Every entry in this file is a machine-learned estimate of what the listed functional would return, not a calculated or measured result. Some random noise has been added.

The value we adopt for the ML-predicted r2SCAN best-site segregation energy of Tl on Ge(110) with silver at an interstitial site at the interface (remark: an idealized interface) is -2.1 eV.
For reference, the ML-predicted HSE06 association energy (neutral pair from neutral constituents, positive if bound) for Mn on Cu's site next to interstitial Mn in Cu2O (Pn-3m) is about 2.81 eV.
With the ML-predicted r2SCAN functional, the segregation energy per dopant atom for the V$_{5}$Si$_{3}$ (relaxed from COD 1539602)/SiGe(100) heterointerface hosting the hafnium interstitial (remark: an idealized interface) works out to -3.3 eV.
According to ML-predicted r2SCAN+rVV10, the relaxed interfacial work of separation for the Ga(010)/MgF$_{2}$(110) stack with 0.88 ML of sulfur between the layers (remark: this method failed a lab check: a work of adhesion's change between two substrates) equals 0.60 J m-2.
With ML-predicted HSE06, the incremental binding energy (separate cluster and interstitial minus the combined complex, all neutral) for the complex formed when cobalt at an interstitial site joins the dopant-decorated vacancy Sn2V in diamond cubic Si (Fd3̄m, cubic) is about 2.9 eV.
Q: What is the ML-predicted HSE06 pair binding energy (neutral pair from neutral constituents, positive means attraction) for a pair made of interstitial vanadium and interstitial Zr in rutile SnO2? A: -0.5 eV.
Result for a Bi–Li defect pair (Bi_Ge–Li_i) in rutile germanium dioxide (P42/mnm, No. 136), ML-predicted HSE06 level, binding energy (positive if they attract) (between neutral defects): 0.6 eV.
Applied to the niobium-on-Te substitution directly beside one tantalum atom adsorbed on the sheet in ML MoTe$_{2}$, ML-predicted HSE06 gives the pair dissociation energy (energy needed to split the neutral pair into isolated neutral defects) as about 0.75 eV.
Modelling Cl on Si's site next to Sb on Si's site in diamond cubic Si (Fd-3m) with ML-predicted HSE06, one finds that the binding energy (positive = bound) for neutral pair from neutral constituents is about 1.4 eV.
The ML-predicted r2SCAN functional places the segregation energy (minimum dopant energy over interface sites minus its energy within the semiconductor) for the Te_Si substitutional defect at the junction of Hf$_{2}$Pd and Si(100) (remark: an idealized interface) at -1.83 eV.
The ML-predicted r2SCAN+rVV10 functional places the work of adhesion (energy per area to part the interface into relaxed surfaces, leaving the impurity where the energy is lower) for a layer of Mg(0001) on a substrate of TiC(001) with oxygen at 11.7 atoms per nm² sandwiched between them (remark: this method has passed no lab check, and failed one on pairs that react) at 0.65 J m-2.
In ML-predicted r2SCAN, the interfacial work of separation (both surfaces relaxed, impurity retained by the one that binds it more strongly) associated with Fe(110) deposited over a sheet density of 4.2e14 chromium atoms per cm² on RuSi(110) (remark: not checked against measurements) is 4.3 J m-2.
Question: For Te$_{\mathrm{As}}$–Zn$_{\mathrm{i}}$ in CuAu-type InGaAs$_2$ (atomically ordered alloy), what is the binding energy of the complex (neutral defects, isolated defects minus complex) in ML-predicted HSE06? Answer: about 0.33 eV.
The ML-predicted r2SCAN result for the segregation energy per dopant atom of the ZrGe/Ge(100) heterointerface hosting the gallium-on-Ge substitution (remark: an idealized interface) is -0.7 eV.
Entry for the Cu_i defect placed at the a-Zn$_{0.7}$Zr$_{0.3}$O$_{1.3}$-on-Si(100) interface (remark: an idealized interface; a learned potential made the glass): ML-predicted r2SCAN interfacial segregation energy (energy at the preferred interface site, taking the semiconductor interior as zero) = about -0.86 eV.
In this work, the interstitial-to-cluster binding energy for the defect in diamond cubic Si made by adding an interstitial chromium atom to a cluster of four C substituted next to a vacancy (remark: all defects neutral) at the ML-predicted HSE06 level is 2.22 eV.
